Estimated by a model fitted to DFT

crystal; space group; system; theory; migration barrier [eV]
zinc monoxide; -; vanadium hopping between interstitial positions, charge state +1; surrogate r²SCAN; 1.18
boron nitride; #194; K hopping between interstitial positions, hexagonal, charge state +1; estimated r²SCAN; 0.27
germanium(IV) oxide; #136; vacancy-mediated N diffusion on the O sublattice, rutile, charge state -1; ML-predicted r²SCAN; 3.65
indium gallium zinc oxide; #10; Ti hopping between interstitial positions, ordered crystalline, charge state +3; surrogate HSE; 1.36
magnesium monoxide; -; vacancy-mediated Re diffusion on the Mg sublattice, charge state +3; surrogate r²SCAN; 3.57
HfSiO4; I41/amd; Ru migration by the interstitial mechanism, zircon-type, charge 0; estimated r²SCAN; 0.83